Estimates, from a fitted model

For each compound: ML-estimated refractive index n; ML-estimated bulk modulus K [gigapascals]; ML-estimated shear modulus [GPa]
BCsFeO3: 1.70 49.6 21.8
cubic Sr0.1Mn0.9H4NF3 [Pm-3m]: 1.46 35.1 18.7
magnesium zinc oxide (Mg0.31Zn0.69O): 1.84 132 46.3
Zn0.807Mg0.2Te0.945Sb0.049: 2.72 46.7 20.3
Ti2BeNiO6: 2.27 187 92
mercury copper molybdenum oxide (Hg2CuMo2O8): 2.38 67 23.9
sodium thulium selenide (NaTmSe2): 2.38 42.9 27.6
potassium thallium bromide (KTlBr4): 1.91 11.9 4.99